These calculated values have been blurred a little, so none is exact

compound & space group & case & functional & remark & result \\
\hline
Ge & Fd-3m & O_Ge–V_Ge complex in the 0 charge state, diamond-cubic & approximate r2SCAN & At the lowest form or the saddle a carrier is only weakly bound, and spreads over much of the supercell & migration energy (in all three dimensions) 1.15 eV \\
h-BN & P63/mmc & 1NN complex of Be occupying one B site with C substituting for N & approximate HSE06 & - & neutral-state association energy 0.45 eV \\
Hf0.5Zr0.5O2 in hafnia's polar orthorhombic form, with Hf and Zr in alternate (001) planes & - & first-neighbour pair formed by the W_Hf substitutional defect and the F-on-O substitution & approximate HSE06 & some electrons of F_O–W_Hf(-5) may be the host's own; F_O–W_Hf(-5) may not be converged; some electrons of W_Hf(-4) may be the host's own & binding energy of the -5 complex 0.79 eV \\
wurtzite GaN & - & substitutional Zn on the Ga site and the Ga vacancy side by side & approximate HSE06 & Zn_Ga–v_Ga(0) can rearrange into a lower defect; the host may rearrange around Zn_Ga–v_Ga(0); Zn_Ga–v_Ga can rearrange into a lower defect & 0/-1 charge-state transition energy above the VBM 2.13 eV \\
monoclinic ZrO2 & P21/c & Sr on the Zr sublattice next to the Ti_Zr substitutional defect & approximate HSE06 & - & ε(-2/-3) referenced to the valence band edge 4.36 eV \\
YF3 & - & Cr atom at an interstitial site, q = +3, orthorhombic, unpaired electrons: 3 & approximate r2SCAN & The lowest form's or the saddle's largest moves, in the smaller cell and then in HSE06, add up to over 0.8 Å, so HSE06's value is less sure & migration enthalpy (along [0 1 0]) 2.67 eV \\
diamond (C) & - & single Be atom replacing C with As on the C sublattice as its nearest neighbour & approximate HSE06 & - & binding energy evaluated at mid-gap 2.22 eV \\
zinc-blende SiGe & F-43m & single C atom replacing Si directly beside an empty Si lattice site, an ordered alloy & approximate HSE06 & C_Si–v_Si(0) can rearrange into a lower defect; C_Si–v_Si can rearrange into a lower defect; C_Si(0) can rearrange into a lower defect & neutral-state association energy 0.06 eV \\
A-type La2O3 & - & Hf substituting for La next to substitutional Sr on the La sublattice & approximate HSE06 & - & location of ε(-1/-2) above the valence band edge 5.34 eV \\
bixbyite In2O3 & Ia-3 & magnesium replacing an indium atom next to titanium replacing an indium atom & approximate HSE06 & - & binding energy (positive if they attract) (between neutral defects) 1.89 eV \\
4H-SiC & - & 1NN complex of H at an interstitial site with one P atom in place of a host C atom & approximate HSE06 & - & binding energy evaluated at the conduction band's bottom 0.54 eV \\
Si-I & - & substitutional Au on the Si site paired with Sn substituting for Si at nearest-neighbour distance & approximate HSE06 & - & binding energy of the complex formed via Au_Si(+1) + Sn_Si(0) → Au_Si–Sn_Si(+1) 0.44 eV \\
o-HfO2 & Pca21 & Ta in place of one Hf atom beside Al at a Hf site & approximate HSE06 & some electrons of Al_Hf–Ta_Hf(-5) may be the host's own; Al_Hf–Ta_Hf(-5) may not be converged; some electrons of Ta_Hf(-4) may be the host's own & pair binding energy (Al_Hf(-1) + Ta_Hf(-4) → Al_Hf–Ta_Hf(-5)) -0.1 eV \\
alpha-quartz SiO2 & P3221 & Al at a site normally held by Si in the first coordination shell of the Hf_Si substitutional defect & approximate HSE06 & the host may rearrange around Al_Si–Hf_Si(+1) & energy of the +1/0 transition below the conduction band bottom 7.9 eV \\
beta-Si3N4 & P63/m & V_Si-O_i complex & approximate HSE06 & v_Si–O_i(-1) can rearrange into a lower defect; v_Si–O_i can rearrange into a lower defect; v_Si can rearrange into a lower defect & fixed-charge binding energy for v_Si(-1) + O_i(0) → v_Si–O_i(-1) 2.42 eV \\
HfSiO4 & I41/amd & As migration by the interstitial mechanism, zircon-type, charge +3 & approximate HSE06 & - & migration barrier (in all three dimensions) 1.09 eV \\